At the ML-r²SCAN+rVV10 level, ML phosphorene supported on TaSe2 shows a unrelaxed work of separation of 0.30 J/m².
According to ML-r²SCAN+rVV10, ML WSe2 supported on In(101) has a unrelaxed work of separation of 0.39 J/m².
According to ML-r²SCAN+rVV10, ML TiS3 supported on Cu(111) has a unrelaxed work of separation of 1.35 J/m².
According to ML-r²SCAN+rVV10, monolayer α-In2Se3 (tetrahedral In down) on Fe(110) has a unrelaxed work of separation of 3.77 J/m².
At the ML-r²SCAN+rVV10 level, ML phosphorene supported on AuAl2(111) shows a unrelaxed work of separation of 1.03 J/m².
At the ML-r²SCAN+rVV10 level, ML MoSi2N4 supported on Sn(100) shows a unrelaxed work of separation of 0.32 J/m².
At the ML-r²SCAN+rVV10 level, ML ZrS2 supported on NiSi2(111) shows a unrelaxed work of separation of 0.72 J/m².
According to ML-r²SCAN+rVV10, ML α-In2Se3 (octahedral In down) supported on Mo(111) has a unrelaxed work of separation of 4.28 J/m².